# Surrogate-model predictions for possibly hypothetical materials (not first-principles results)

With ML-r2SCAN+rVV10 with HSE06 band edges, we obtain for cubic SrTiO3(110) with an orthorhombic PtF4(110) overlayer, lattice match 2 a conduction-band edge of PtF4 above that of SrTiO3 of -0.9 eV.